Estimates, from a fitted model

# ML-estimated volume per atom [Å³]; ML-estimated highest Raman-active frequency [cm⁻¹]; ML-estimated fusion temperature [K]; ML-estimated characteristic Debye temperature [K]
KCa3TiCuF13 is 13.6 625 1100 392
Fe7Sb4 is 16.0 253 1300 269
Al2Ni3Pb2S4O16 is 12.2 1098 1300 409
Zr3AlS is 19.3 418 1900 338
TeMo3S7I6 [P21/c] is 31 503 680 144
Tl3CHO3 is 18.4 2088 700 141
ZnH2In2IN3 [P21/c] is 16.7 2288 1000 236
Na2P7H27N9 [P-1] is 11.4 2944 380 302